Machine-learning estimates, not calculations

formula	case	method	remark	depth of the 0/-1 level below the CBM [eV]
monoclinic HfO2	Be at a site normally held by Hf and Y substituting for Hf side by side	ML-predicted HSE06	shallow levels aren't counted	4.71